These calculated values have been blurred a little, so none is exact.

The ΔE_seg (bulk Si → interface) for substitutional P on Ge or Si sites at the Ge/Si(001) interface (at a coverage of 1.69 × 10¹⁴ atoms cm⁻²), according to approximate hybrid DFT (HSE06), is 0.07 eV.
As for silicon replacing aluminum paired with nitrogen replacing oxygen in theta-Al2O3, the trap depth Ec − Et (+1/+2) with approximate hybrid DFT (HSE06) comes out at about 6.41 eV.
The approximate DFT (r2SCAN) data give the E_seg at the most stable site for Os in Ag at 450 K as about -0.2 eV.
In the approximate hybrid DFT (HSE06) description of F on O's site next to Si on Hf's site in HfSiO4 (I41/amd), the complex binding energy (neutral pair from neutral constituents, energy cost of separating the pair) is about 2.52 eV.
According to approximate hybrid DFT (HSE06), the trap depth Ec − Et (−1/0) for zirconium replacing hafnium in HfO2 (Pca2_1) equals 0.03 eV.
With approximate DFT (r2SCAN), the trap level Et − Ev (−1/+1) for N on O's site in HfZrO4 (Pc, an ordered alloy) is about 0.24 eV.
What does approximate r²SCAN (VASP, on a learned potential's structure, cutoff ev: 450, mesh ang: 32, semicore: True) give for the segregation energy per point defect of Mo Σ3(111) with O_i at GB site 2? -2.45 eV.
For the complex binding energy (neutral pair from neutral constituents, energy cost of separating the pair) of an oxygen vacancy paired with aluminum replacing titanium in rutile TiO2 (P4_2/mnm) (remark: sensitive to the host's soft mode), approximate hybrid DFT (HSE06) yields about 3.49 eV.
In approximate hybrid DFT (HSE06), the complex binding energy (neutral pair from neutral constituents, energy cost of separating the pair) associated with a boron vacancy paired with silicon replacing arsenic in cubic BAs is 1.0 eV.
